* Na(100) deposited on YSF(0001): ML-r2SCAN+rVV10 (remark: this method failed a lab check) W_sep 0.72 J m⁻²